Learned estimates of DFT results for known or invented materials (not first-principles results):

1. ZnWV2(100) (Fm-3m): ML-DFT-r2SCAN E_surf 2.7 J m⁻²
2. SnLa2Se4 (I-43d): ML-DFT-HSE06 estimated band gap 1.8 eV
3. ZnGeSbAs (Cc), O at the As position (O_As), in the growth limit that most favours this defect: ML-r2SCAN with HSE06 band edges (remark: further charges may be stable) energy of defect formation with the Fermi level at the gap centre 2.0 eV
4. Td-MoTe2/Sb2Te3 monolayer: ML-r2SCAN+rVV10 unrelaxed work of adhesion 0.3 J m⁻²
5. amorphous Ga69Sn21Ir10 oxide: ML-DFT-r2SCAN (remark: a learned potential made the glass) static k value 13
6. IrK4O4(20-1) (C2/m): ML-DFT-r2SCAN Ead of H using r²SCAN -0.4 eV
7. NbC(100)/MoSi2N4 monolayer: ML-r2SCAN+rVV10 with HSE06 band edges (remark: this method failed a lab check) n-type Schottky barrier height 0.0 eV
8. ordered Ge0.4Si0.6Se (Pnma): ML-DFT-HSE06 estimated band gap 0.9 eV
9. non-crystalline Hf–La–In–O–N (23.2 at.% Hf, 10.3 at.% La, 4.6 at.% In, 48.3 at.% O and 13.6 at.% N): ML-r2SCAN with HSE06's shift (remark: a learned potential made the glass; this method failed a lab check) estimated Tauc gap 3.6 eV
10. KSr2Gd2Ge2O8(AsO4) (P21/m): ML-DFT-HSE06 ΔHf -2.5 eV/atom
11. non-crystalline Nb–Al–Ta–O (18.8 at.% Nb, 9.7 at.% Al, 2.8 at.% Ta and 68.7 at.% O): ML-r2SCAN+rVV10 (remark: a learned potential made the glass) E 83 GPa
12. CdGeO3 (R3c), Sb at the Ge position (Sb_Ge), in the growth limit that most favours this defect: ML-r2SCAN with HSE06 band edges (remark: further charges may be stable) energy of defect formation with the Fermi level at the gap centre -1.4 eV
13. Pd(001) deposited on B-ended W2B(001): ML-r2SCAN+rVV10 (remark: this method failed a lab check) W_sep 4.4 J m⁻²
14. Ca2Mg2Zn (Cmc21): ML-DFT-r2SCAN plasma frequency 3.9 eV
15. non-crystalline Si–La–O–N (29.6 at.% Si, 6.9 at.% La, 51.4 at.% O and 12.1 at.% N): ML-r2SCAN+rVV10 (remark: a learned potential made the glass) mass density (ρ) 3.4 g/cm³
16. SrNiRhGe2 (P4/nmm): ML-DFT-r2SCAN shear modulus 54 GPa
17. a-SiO2/a-HfO2 heterostructure with a ternary oxide interlayer of 75 cation% Pm and 25 cation% W: ML-DFT-r2SCAN (remark: a learned potential made the glass; this method failed a lab check; the HfO2 is largely crystalline) threshold-voltage change (ΔVTH) -0.40 V
18. Mn4Hf5Si6 (P21): ML-DFT-r2SCAN ΔHf -0.7 eV/atom
19. InPtSe (P213), (210) surface: ML-DFT-r2SCAN work function φ 4.7 eV
20. KBa2F8 (C2/m): ML-DFT-r2SCAN average electron effective mass 14 m₀
21. CoBaO3 (C2/m): ML-DFT-r2SCAN effective mass (holes) 4 m₀
22. ZrPt (Pm-3m), (221) surface: ML-DFT-PBEsol E_surf 1.5 J m⁻²
23. AgGaO2 (R-3m), P on O's site: ML-r2SCAN with HSE06 band edges (remark: further charges may be stable) ε(1+/0) − Ev 0.9 eV
24. non-crystalline SbPTeS (atomic ratio Sb:P:Te:S = 4:50:38:8): ML-r2SCAN+rVV10 (remark: a learned potential made the glass) energy of formation ΔEf 0.1 eV/atom